compound	space group	theory	predicted optical absorption onset relative to E_g [eV]
aluminium orthovanadate (AlVO₄)	P2/c, #13	ML-r2SCAN+U shifted to the HSE06 gap	0.156